# Predictions of a model fitted to DFT for possibly hypothetical materials (not simulated directly)

Within ML-r2SCAN+rVV10, amorphous Hf77La9Si8Zr6 oxide (remark: a learned potential made the glass) is found to have a density ρ of 8.37 g/cm3.
an orthorhombic TiSi(001)/hexagonal SrIn2P2(0001) Schottky contact was studied in ML-r2SCAN+rVV10 with HSE06 band edges (remark: this method failed a lab check), where its φ_Bn equals 0.81 eV.
Within ML-r2SCAN, non-crystalline (Al2O3)0.242(TiO2)0.41(SiO2)0.348 (remark: a learned potential made the glass) is found to have a static relative permittivity of 10.0.
the (10-11) Ca6LaCuAs3Rh8 surface (No. 187) was studied in ML-r2SCAN, where its work function Φ equals 3.06 eV.
Within ML-r2SCAN, LiIr2Zr (I4/mmm) is found to have a bulk modulus K of 188 GPa.
Within ML-r2SCAN+rVV10 with HSE06 band edges, 1L-phosphorene on a NbC(100) electrode (remark: this method failed a lab check) is found to have a φ_Bn of 0.17 eV.
Within ML-r2SCAN, Pu2Mg10Cr3Ge10 (plutonium magnesium chromium germanide) (No. 12) is found to have a formation energy from the elements of -0.31 eV atom⁻¹.
Within ML-r2SCAN+rVV10, the (100) surface of Pr2Se2S (Pnma) (remark: 4f levels left out) is found to have an ionisation energy of 5.90 eV.